compound, symmetry, theory, Θ_D from the first moment of the phonon DOS [K]
La₂Co₂Ni₃MoO₁₂, #14, ML-r2SCAN+U, 665
MnAlCo2RhAu7, Fm-3m, ML-r2SCAN, 241
tin ditelluride, #14, ML-r2SCAN+rVV10, 183
Sb₃AsSe₆, #26, ML-r2SCAN+rVV10, 227
Ti₇Te₁₂, #2, ML-r2SCAN+rVV10, 261
Ca2LaAl3SeO11, Pna21, ML-r2SCAN, 784
HfVRhAl, F-43m, ML-r2SCAN, 373
AuScO₂, #166, ML-r2SCAN, 597